compound, symmetry, system, theory, remark, result
WPtMgSr2BaO9, #186, -, ML-DFT-HSE06, -, high-frequency dielectric constant 4.2
(1 1 2)-oriented Pd5RhBa8 surface, #82, -, ML-DFT-r2SCAN, -, E_surf 0.5 J m⁻²
Th2Y2CaSe8, #215, -, ML-r2SCAN+rVV10, -, average electron effective mass 1.1 m₀
MoInCa2O6, #14, -, ML-r2SCAN+U, -, K0 162 GPa
NiGa/In2AsP(110), -, -, ML-DFT-r2SCAN, -, interfacial energy σ 0.9 J m⁻²
Zn11Ni9Al2S24H2, #12, -, ML-DFT-HSE06, -, E_form -0.8 eV per atom
Cd4TeSe3, R3m, Ag on Cd's site, ML-DD-RSH-CAM, further charges may be stable, acceptor level (0/−1) above Ev 0.3 eV
Au2MgO4, #88, magnesium self-interstitial, ML-r2SCAN with HSE06 band edges, further charges may be stable, donor level (+1/0) above Ev 2.3 eV
BaNiSb2O6, #148, oxygen self-interstitial, ML-r2SCAN with HSE06 band edges, further charges may be stable, acceptor level (0/−1) above Ev 1.6 eV
PtNa2H6, #225, -, ML-DFT-r2SCAN, -, high-frequency dielectric constant 3.1
Sn5Ni6, #11, -, ML-DFT-r2SCAN, -, G-modulus 58 GPa
AlF3(11−20)–Pb(001) interface, -, -, ML-r2SCAN+rVV10, this method failed a lab check, interfacial work of separation 0.2 J m⁻²
Ba2TeBr2, Pnma, -, ML-r2SCAN and r2SCAN+rVV10, -, static dielectric constant ε0 10
CuLa3SiS7, #173, zirconium atom occupying a lanthanum lattice site, ML-DD-RSH-CAM, further charges may be stable, donor level (+1/0) above Ev 2.3 eV
Zn3SeS2, #9, "nitrogen atom occupying a selenium lattice site, in the growth regime where the defect forms most readily", ML-r2SCAN with HSE06 band edges, further charges may be stable, formation energy for EF in the middle of the band gap 1.6 eV
Cr, #229, dilute Co dopant, ML-DFT-r2SCAN, -, ΔH_sol (elemental solute reference) 0.6 eV
CaScFe7O14, P1, -, ML-r2SCAN+U, -, hole eff. mass 4 m₀
Li4Ag5CuCd4Rh10Se24, P-4, "neutral Ag vacancy, Ag-rich", ML-r2SCAN+rVV10, -, defect formation energy 0.7 eV
monolayer h-BN on Bi(01-12), -, -, ML-r2SCAN+rVV10 with HSE06 band edges, this method failed a lab check, electron injection barrier 2.9 eV
quartz-type SiO2(0001)–Zn(0001) interface, -, -, ML-r2SCAN+rVV10 with HSE06 band edges, -, electron injection barrier 2.3 eV
Au2MgF12, #15, -, ML-DFT-r2SCAN, -, static dielectric constant ε0 4.3
(1 0 2)-oriented Ba3Cu4Rb surface, #123, -, ML-DFT-r2SCAN, -, E_surf 0.3 J m⁻²
Ta(111)/monolayer MoSi2N4 contact, -, -, ML-r2SCAN+rVV10 with HSE06 band edges, this method failed a lab check, electron injection barrier -0.1 eV
HfCs4Se4, #121, "cesium on the selenium site, in the growth regime where the defect forms most readily", ML-r2SCAN+rVV10 with HSE06 band edges, further charges may be stable, formation energy for EF in the middle of the band gap 1.3 eV
amorphous P28Ge13Se59, -, -, ML-DFT-r2SCAN, a learned potential made the glass, static dielectric constant 9
CuGa2 on O-terminated diamond(001), -, -, ML-DFT-r2SCAN, -, interfacial energy σ -2.4 J m⁻²
MnSc2Se2S2, Cm, "Br on S's site, in the growth that favours it most", ML-r2SCAN+rVV10 with HSE06 band edges, further charges may be stable, formation energy for EF in the middle of the band gap 0.1 eV
Mg3SrGeN4, #8, -, ML-DFT-HSE06, -, predicted energy gap 2.5 eV
"glassy Ge–Sb–Te–Se (29 at.% Ge, 46 at.% Sb, 16 at.% Te and 9 at.% Se)", -, -, ML-r2SCAN with HSE06's shift, a learned potential made the glass; this method failed a lab check, predicted optical gap E_opt from Tauc extrapolation 0.3 eV
CaMnHf2Se6, P2/m, -, ML-DFT-r2SCAN, -, hole eff. mass 1.2 m₀
(2 1 0)-oriented Ga2CuLa3 surface, #62, -, ML-DFT-r2SCAN, -, E_vac − EF 3.1 eV
crystalline Os3Cd electrode on a-HfO2, -, -, ML-DFT-r2SCAN, a learned potential made the glass, unrelaxed W_sep 1.5 J m⁻²